Machine-learning estimates, not calculations

When a CuBr(110)/Ca2SnO4(101) stack is calculated with ML-predicted r²SCAN+rVV10, the work of separation per unit area is 0.7 J/m2.
We ran ML-predicted r²SCAN+rVV10 on a CuAl(10-1)/RuAl2(101) stack (remark: this method failed a lab check: work of separation) and found that its work of separation per unit area is 2.9 J/m2.
We ran ML-predicted r²SCAN+rVV10 on P42/n Zr3Si(110) on Pm-3m MgAu(110) and found that its work of separation per unit area is 2.8 J/m2.
When Fm-3m Ag(100) on Fd-3m ZnFe2O4(100) is calculated with ML-predicted r²SCAN+rVV10 (remark: this method failed a lab check: work of separation), the work of separation per unit area is 1.4 J/m2.
When a Rh(111)/Bi2Ru2O7(100) stack is calculated with ML-predicted r²SCAN+rVV10, the work of separation per unit area is 1.8 J/m2.
When a LaNi2(110)/TiH2(112) stack is calculated with ML-predicted r²SCAN+rVV10, the work of separation per unit area is 2.2 J/m2.
We ran ML-predicted r²SCAN+rVV10 on a film of Ni(001) on TaN-terminated TaN(11−21) (ε-TaN type) (remark: this method has passed no lab check, and failed one on pairs that react) and found that its interface separation energy is 3.5 J/m2.
We ran ML-predicted r²SCAN+rVV10 on an Al(111)/CaCO3(21-34) stack (remark: this method failed a lab check: work of separation) and found that its work of separation per unit area is 0.5 J/m2.
When P63/mmc Ti2GaN(0001) on P6322 BaAl2O4(10-10) is calculated with ML-predicted r²SCAN+rVV10 (remark: this method failed a lab check: work of separation), the work of separation per unit area is 2.3 J/m2.
We ran ML-predicted r²SCAN+rVV10 on a TiRu(100)/Ca2Sn(100) stack (remark: this method failed a lab check: work of separation) and found that its work of separation per unit area is 2.3 J/m2.
When a TaB2(10-11)/Ag2F(10-10) stack is calculated with ML-predicted r²SCAN+rVV10, the work of separation per unit area is 1.9 J/m2.
We ran ML-predicted r²SCAN+rVV10 on a MoC(10-10)/hexagonal NbN(10-10) stack and found that its work of separation per unit area is 3.3 J/m2.
We ran ML-predicted r²SCAN+rVV10 on a ScPt3(100)/Ag(111) stack and found that its work of separation per unit area is 2.9 J/m2.
We ran ML-predicted r²SCAN+rVV10 on a CdF2(111)/SnS2(0001) stack and found that its work of separation per unit area is 0.3 J/m2.
When a Nb2C(201)/MoB2(10-11) stack is calculated with ML-predicted r²SCAN+rVV10, the work of separation per unit area is 5.5 J/m2.
When a Mo2N(100)/SrMg2As2(0001) stack is calculated with ML-predicted r²SCAN+rVV10 (remark: this method failed a lab check: work of separation), the work of separation per unit area is 1.5 J/m2.
We ran ML-predicted r²SCAN+rVV10 on a Cs2GeF6(110)/InSb(110) stack and found that its work of separation per unit area is 0.3 J/m2.
We ran ML-predicted r²SCAN+rVV10 on Pm-3m TbHg(111) on Pm-3m VRh3(111) and found that its work of separation per unit area is 3.5 J/m2.
We ran ML-predicted r²SCAN+rVV10 on P6/mmm MgB2(10-11) on I-42d CuInTe2(001) (remark: this method failed a lab check: work of separation) and found that its work of separation per unit area is 1.3 J/m2.
We ran ML-predicted r²SCAN+rVV10 on a Nb2GaC(0001)/V3Si(111) stack and found that its work of separation per unit area is 4.3 J/m2.
When Pm-3m VTc(111) on Fm-3m HfB12(100) is calculated with ML-predicted r²SCAN+rVV10, the work of separation per unit area is 5.2 J/m2.
We ran ML-predicted r²SCAN+rVV10 on a NbTe2(20-1)/ZrS2(0001) stack (remark: this method failed a lab check: work of separation) and found that its work of separation per unit area is 0.3 J/m2.
We ran ML-predicted r²SCAN+rVV10 on a SiSe2(100)/RbLuO2(0001) stack and found that its work of separation per unit area is 0.2 J/m2.
When a cubic NbN(100)/Ti3AlC(100) stack is calculated with ML-predicted r²SCAN+rVV10, the work of separation per unit area is 2.9 J/m2.